Machine-learning estimates, not calculations

[ML-predicted r²SCAN+rVV10] ScAlN2(110) [wurtzite (10-10)]/gallium phosphate (10-12): work of separation W_sep = 2.06 J m-2
[ML-predicted r²SCAN+rVV10] niobium monoxide (100)/Hf3Al3C5(0001): work of separation W_sep = 2.84 J m-2
[ML-predicted r²SCAN+rVV10] Ti8C5(01-12)/molybdenum(100): work of separation W_sep = 5.74 J m-2
[ML-predicted r²SCAN+rVV10] YbHg(100)/SrCaGe(001) (remark: this method failed a lab check: work of separation): work of separation W_sep = 1.41 J m-2
[ML-predicted r²SCAN+rVV10] zinc tin antimonide (110)/chromium disilicide (10-10): work of separation W_sep = 1.97 J m-2
[ML-predicted r²SCAN+rVV10] molybdenum diselenide (0001)/InGaO3(0001): work of separation W_sep = 0.35 J m-2
[ML-predicted r²SCAN+rVV10] IGZO(11-20)/calcium fluoride (110): work of separation W_sep = 0.93 J m-2
[ML-predicted r²SCAN+rVV10] rhombohedral barium titanate (11-20)/sodium chloride (100): work of separation W_sep = 0.51 J m-2
[ML-predicted r²SCAN+rVV10] lead fluoride (111)/lead selenide (111): work of separation W_sep = 0.37 J m-2
[ML-predicted r²SCAN+rVV10] lutetium(0001)/HfMo2(111): work of separation W_sep = 4 J m-2
[ML-predicted r²SCAN+rVV10] lithium(110)/Pt3Si(11-1): work of separation W_sep = 2.96 J m-2
[ML-predicted r²SCAN+rVV10] titanium nitride (100)/HoTl(100): work of separation W_sep = 2.06 J m-2
[ML-predicted r²SCAN+rVV10] Ag2BaSnSe4(010)/BaAgSb(0001): work of separation W_sep = 0.61 J m-2
[ML-predicted r²SCAN+rVV10] lead chloride (001)/lanthanum copper oxyselenide (100): work of separation W_sep = 0.66 J m-2
[ML-predicted r²SCAN+rVV10] Ni3Sn4(100)/diniobium carbide (100): work of separation W_sep = 4.14 J m-2
[ML-predicted r²SCAN+rVV10] Pnma NiSi(111) on P-6m2 TaN(10-10): work of separation W_sep = 2.28 J m-2
[ML-predicted r²SCAN+rVV10] nickel antimonide (10-11)/Ba2Nb5O9(001): work of separation W_sep = 1.47 J m-2
[ML-predicted r²SCAN+rVV10] lead(111)/rubidium bromide (100) (remark: this method failed a lab check: work of separation): work of separation W_sep = 0.24 J m-2
[ML-predicted r²SCAN+rVV10] I4/mmm NbGa3(112) on Pnnm FeAs2(010) (remark: this method failed a lab check: work of separation): work of separation W_sep = 1.93 J m-2
[ML-predicted r²SCAN+rVV10] chromium antimonide (10-10)/Bi2TeO5(100) (remark: this method failed a lab check: work of separation): work of separation W_sep = 0.24 J m-2
[ML-predicted r²SCAN+rVV10] barium(110) bonded to rock salt-type calcium oxide (110) (remark: this method failed a lab check: a work of adhesion's change between two substrates): work of separation W_sep = 1.11 J m-2
[ML-predicted r²SCAN+rVV10] Ti6Ge5(010)/scandium trialuminide (100): work of separation W_sep = 2.51 J m-2
[ML-predicted r²SCAN+rVV10] zirconium carbide (100)/Pd2B(110): work of separation W_sep = 2.06 J m-2
[ML-predicted r²SCAN+rVV10] monoclinic molybdenum dioxide (010)/TiGa3(101): work of separation W_sep = 2.01 J m-2